# Properties predicted by machine learning for real and hypothetical materials (not simulated directly)

According to ML-r²SCAN+rVV10, melt-quenched amorphous SbSeS (atomic ratio Sb:Se:S = 15:44:41) (remark: a learned potential made the glass) has an elastic modulus of 14 GPa.
According to ML-r²SCAN+rVV10 with HSE06 band edges, Sc2O3 (110) (bixbyite structure) covered by Mo (110) has an Ec − EF at the interface of 1.7 eV.
According to ML-r²SCAN+rVV10 with HSE06 band edges, Ti(0001) on La2SiO5(100) (X1 oxyorthosilicate structure) has an Ec − EF at the interface of 1.5 eV.
According to ML-r²SCAN+rVV10 with HSE06 band edges, an Im-3m Mo (100) contact to Immm LiC (101) (remark: this method failed a lab check) has an Ec − EF at the interface of 0.5 eV.